Learned estimates of DFT results for materials that may not exist (not simulated directly).

When a-Ge0.84Sn0.13Si0.03O2 is calculated with ML-r²SCAN (remark: a learned potential made the glass), the static k value is 6.5.

When a-B0.49Ti0.2La0.16Sr0.15O1.52 is calculated with ML-r²SCAN (remark: a learned potential made the glass), the static k value is 12.

We ran ML-r²SCAN on a-La0.63Ta0.37O1.87 (remark: a learned potential made the glass) and found that its static k value is 22.

We ran ML-r²SCAN on a-Si0.52Hf0.39La0.09O1.96 (remark: a learned potential made the glass) and found that its static k value is 10.

When amorphous Hf64Si20Bi16 oxide is calculated with ML-r²SCAN (remark: a learned potential made the glass), the static k value is 16.

When amorphous Hf63La26Y11 oxynitride with 30% N is calculated with ML-r²SCAN (remark: a learned potential made the glass), the static k value is 23.

When a-Si0.46B0.3P0.19Ba0.05O1.89 is calculated with ML-r²SCAN (remark: a learned potential made the glass), the static k value is 4.4.

When a-La0.4Si0.36P0.13B0.11O1.81 is calculated with ML-r²SCAN (remark: a learned potential made the glass), the static k value is 12.

When amorphous Ge26As23Te37Se14 (at.%) is calculated with ML-r²SCAN (remark: a learned potential made the glass), the static k value is 19.

When a-Si–N (95 at.% Si and 5 at.% N, ρ = 2.399 g/cm³) is calculated with ML-r²SCAN (remark: a learned potential made the glass), the static k value is 17.

When amorphous Sn74Si19S7 oxide is calculated with ML-r²SCAN (remark: a learned potential made the glass), the static k value is 12.

We ran ML-r²SCAN on a-Zn0.56In0.28Ga0.16Ox (remark: a learned potential made the glass) and found that its static k value is 14.